Machine-learning estimates, not calculations

Task: estimate the surrogate r2SCAN+rVV10 result for I-42d CuInS2(101) on R-3m B6As(01-12).
Answer: work per unit area to separate the interface into two free surfaces 2.1 J m-2

Q: What does surrogate r2SCAN+rVV10 give for TiO₂(101) (I4₁/amd) on CaGeN₂(110)?
A: The work per unit area to separate the interface into two free surfaces is 1.2 J m-2.

Q: What does surrogate r2SCAN+rVV10 give for Fm-3m LaMg3(100) on P63/mcm Hf5Si3(10-10)?
A: The work per unit area to separate the interface into two free surfaces is 2.5 J m-2.

Q: What does surrogate r2SCAN+rVV10 give for Zr₃Al₃C₅(0001) on ZnAl₂O₄(111) (remark: this method failed a lab check: work of separation)?
A: The work per unit area to separate the interface into two free surfaces is 2.3 J m-2.

Q: What does surrogate r2SCAN+rVV10 give for Zr₅Ge₃(0001) on YSe(100)?
A: The work per unit area to separate the interface into two free surfaces is 1.7 J m-2.

Q: What does surrogate r2SCAN+rVV10 give for fcc Co(100) on monoclinic BiVO₄(010) (remark: this method failed a lab check: work of separation)?
A: The work per unit area to separate the interface into two free surfaces is 1.7 J m-2.

Task: estimate the surrogate r2SCAN+rVV10 result for Ru₂B₃(101̄0) on PtCoO₂(011̄2).
Answer: work per unit area to separate the interface into two free surfaces 3.5 J m-2

Q: What does surrogate r2SCAN+rVV10 give for Pm-3m ZrRh3(100) on Fm-3m LaSe(100)?
A: The work per unit area to separate the interface into two free surfaces is 2.7 J m-2.

Task: estimate the surrogate r2SCAN+rVV10 result for P4/nmm CuMnAs(100) on Cmcm NiB(110).
Answer: work per unit area to separate the interface into two free surfaces 2.8 J m-2

Q: What does surrogate r2SCAN+rVV10 give for P-6m2 WC(10-11) on Pbcm TlF(001) (remark: this method failed a lab check: work of separation)?
A: The work per unit area to separate the interface into two free surfaces is 1.3 J m-2.

Q: What does surrogate r2SCAN+rVV10 give for P21/c As2S3(010) on Cmc21 Ge2ON2(100)?
A: The work per unit area to separate the interface into two free surfaces is 1 J m-2.

Q: What does surrogate r2SCAN+rVV10 give for NdGa₂(101̄1) on Sn(100)?
A: The work per unit area to separate the interface into two free surfaces is 1.6 J m-2.